Machine-learning estimates, not calculations

Crystal	Symmetry	Case	Theory	Result
zinc-blende CdTe	-	As on Te's site next to W on Cd's site	ML-HSE06	binding energy for E_F pinned at the valence band's top 0.55 eV
diamond-cubic Ge	Fd-3m	Si substituting for Ge and Sn at a site normally held by Ge side by side	ML-predicted HSE06	neutral binding energy 0.01 eV